# A fitted model's guesses

We ran ML-r2SCAN+rVV10 on a C10H18Co2N4O10(110) slab [C2] and found that its predicted surface bandgap E_g is 2.34 eV.

When a MgRb5FrF8(001) slab [C2/m] is calculated with ML-DFT-r2SCAN, the predicted surface bandgap E_g is 5.09 eV.

We ran ML-DFT-r2SCAN on a ZrTl2S3(10-2) slab [P21/m] and found that its predicted surface bandgap E_g is 1.01 eV.

We ran ML-r2SCAN+rVV10 on a GeSe2S6(20-1) slab [C2/m] and found that its predicted surface bandgap E_g is 1.05 eV.

We ran ML-DFT-r2SCAN on a GaAgS2(110) slab [I-42d] and found that its predicted surface bandgap E_g is 1.59 eV.

When an AlNiSe2(101) slab [P42/m] is calculated with ML-r2SCAN+rVV10, the predicted surface bandgap E_g is 0.52 eV.

When an Al6In8Ba3Si6O35F2(101) slab [C2] is calculated with ML-DFT-r2SCAN, the predicted surface bandgap E_g is 2.38 eV.

We ran ML-DFT-r2SCAN on a BeRbAs(100) slab [P4/nmm] and found that its predicted surface bandgap E_g is 1.12 eV.

We ran ML-r2SCAN+rVV10 on a HgPb2Se3(010) slab [Cc] and found that its predicted surface bandgap E_g is 0.86 eV.

We ran ML-r2SCAN+rVV10 on a SnLi2TeSe2(110) slab [Cmc21] and found that its predicted surface bandgap E_g is 1.77 eV.

We ran ML-DFT-r2SCAN on a MnCd4Te5(100) slab [I-4] and found that its predicted surface bandgap E_g is 1.33 eV.

We ran ML-DFT-r2SCAN on the (100) surface of Sr4Y2BiF17 [Amm2] and found that its predicted surface bandgap E_g is 5.75 eV.

We ran ML-DFT-r2SCAN on the (010) surface of La(SO4)Cl [P21/c] and found that its predicted surface bandgap E_g is 4.62 eV.

We ran ML-r2SCAN+rVV10 on a Be2TeSe(1-10) slab [P-1] and found that its predicted surface bandgap E_g is 2.37 eV.

When an As2S3(001) slab [Pnma] is calculated with ML-r2SCAN+rVV10, the predicted surface bandgap E_g is 1.32 eV.

We ran ML-DFT-r2SCAN on the (103) surface of AuCuAl2S4 [I-42m] and found that its predicted surface bandgap E_g is 1.22 eV.

When a VNaO3(110) slab [I-4] is calculated with ML-DFT-r2SCAN, the predicted surface bandgap E_g is 3.12 eV.

When the (105) surface of Sr2Ag2NiO2Se2 [I4/mmm] is calculated with ML-DFT-r2SCAN, the predicted surface bandgap E_g is 0.28 eV.

We ran ML-DFT-r2SCAN on a Ni6Tc5O12(001) slab [P2/c] and found that its predicted surface bandgap E_g is 0.23 eV.

We ran ML-DFT-r2SCAN on a LaOBr(103) slab [P4/nmm] and found that its predicted surface bandgap E_g is 4.14 eV.

When the (010) surface of Cu2Ga2O5 [Pna21] is calculated with ML-DFT-r2SCAN, the predicted surface bandgap E_g is 0.39 eV.

When a Cd2Te3O8(001) slab [C2/c] is calculated with ML-DFT-r2SCAN, the predicted surface bandgap E_g is 3.79 eV.

When a HfCd2Te2S2(100) slab [I4/mmm] is calculated with ML-r2SCAN+rVV10, the predicted surface bandgap E_g is 0.39 eV.

When a ULiSbO6(130) slab [Pbcn] is calculated with ML-DFT-r2SCAN, the predicted surface bandgap E_g is 1.76 eV.